Source of all values: a machine-learned model estimating the named method's output, not calculations or measurements. Some random noise has been added.

With ML-predicted r2SCAN, the segregation energy per dopant atom for the B_i defect placed at the RhGe-on-Si(100) interface (remark: an idealized interface) is -3.07 eV.
Within the ML-predicted HSE06 approximation, the complex binding energy (neutral defects, energy cost of separating the pair) for interstitial hafnium next to an oxygen atom occupying a nitrogen lattice site (Hf_i–O_N) in wurtzite GaN takes the value 0.63 eV.
Density functional theory with ML-predicted r2SCAN puts the segregation energy (minimum dopant energy over interface sites minus its energy within the semiconductor) for Se on a host lattice site at the Si(111) face beneath a layer of TiNi3 (remark: an idealized interface) at -2.24 eV.
Based on ML-predicted r²SCAN+rVV10, the relaxed adhesion energy (work per area to split the interface, minimized over which surface keeps the impurity) for orthorhombic perovskite-structured LaScO3(100) covered first with 0.41 ML of B and then with Zn(0001) (remark: this method failed a lab check: a work of adhesion's change between two substrates) is estimated at 1.5 J/m2.
The ML-predicted r2SCAN number for the relaxed work of separation of the Ni(111)/scheelite-structured SrMoO4(001) junction incorporating F at an areal density of 10.3 nm^-2 (remark: not checked against measurements) is 0.15 J/m2.
For the Eb (neutral defects, energy released on pairing) of a defect pair of B at a substitutional site and Bi at a substitutional site (B_{Ge}–Bi_{Ge}) in diamond-cubic germanium (Fd-3m), ML-predicted HSE06 yields about 0.89 eV.
For W(110) bonded to orthorhombic perovskite-structured YAlO3(010) with 12.8 atoms of C per square nanometre in between (remark: not checked against measurements), the work of separation after relaxation at the ML-predicted r2SCAN level of theory is 1.43 J/m2.
The ML-predicted r2SCAN energy of segregation (dopant at the optimal interface site minus dopant in the semiconductor) for the In-on-Si substitution at the plane of contact between Pt5Ga3 and Si(100) (remark: an idealized interface) is about -1.11 eV.
For the interface segregation energy (lowest-energy interface site minus semiconductor bulk site) for a single C interstitial at an interface site in the SrSi (relaxed from COD 1538529)/Ge(100) stack (remark: an idealized interface), the ML-predicted r2SCAN value is about -2.30 eV.
ML-predicted HSE06 | a vacancy with two Te on neighbouring lattice sites in diamond-cubic Ge (Fd-3m) with Li at an interstitial site attached | trapping energy (energy released when the neutral cluster binds one more neutral interstitial) | 1.7 eV
